Source of all values: a machine-learned model estimating the named method's output, not calculations or measurements. Some random noise has been added.

This section concerns the vacancy-S pair (VSi–SSi) in zincblende SiGe (F-43m, ordered alloy structure), whose binding energy (positive if they attract) (between neutral defects) in surrogate HSE06 is 2.33 eV.
Estimated incremental interstitial binding energy for the nitrogen interstitial attached to a vacant site bordered by one As in substitutional positions in Ge (remark: all defects neutral) (surrogate HSE06): 3.1 eV.
Going by surrogate HSE06, the interstitial detachment energy (cost of moving the added interstitial far from the cluster, all species neutral) for the complex formed when an extra gold atom between lattice sites joins the S2V cluster in Si-I should be 3.9 eV.
For a defect pair of substitutional Bi and an interstitial Na atom (Bi_{Si}–Naᵢ) in diamond cubic elemental silicon (Fd3̄m), the surrogate HSE06 E_bind (neutral pair from neutral constituents, positive if bound) is -0.2 eV.
With exchange and correlation described by surrogate HSE06, the binding energy (positive if they attract) (between neutral defects) for arsenic at a substitutional site paired with vanadium in an interstitial position in α-germanium is 0.3 eV.
Surrogate HSE06 binding energy (positive if they attract) (between neutral defects) for the complex formed by Zn at an interstitial site and a substitutional Cu impurity at the Ge site in zinc-blende Si0.5Ge0.5 (ordered alloy phase): about 1.9 eV.
At the surrogate HSE06 level, the binding energy of the complex for neutral pair from neutral constituents (positive = bound) for Au in an interstitial position paired with Au in an interstitial position in Ge is 1.35 eV.
Here the sequential binding energy (energy with which the preformed neutral cluster holds one further neutral interstitial) for the Zr_i defect added to the dopant-decorated vacancy BV in diamond cubic Si (Fd-3m) is given by surrogate HSE06 as 4.0 eV.
Note on interstitial Al next to interstitial Nb in diamond-cubic Ge (Fd-3m): pairing energy (neutral pair from neutral constituents, positive means attraction) with surrogate HSE06 is 0.8 eV.
As for the Li-Pt pair (Li_Si–Pt_Si) in elemental silicon, the binding energy Eb (neutral pair from neutral constituents, energy cost of separating the pair) with surrogate HSE06 comes out at about 1.2 eV.
Estimated binding energy (positive if they attract) (between neutral defects) for the cobalt-vacancy pair (Co_i–Va_Si) in silicon (surrogate HSE06): 3.71 eV.
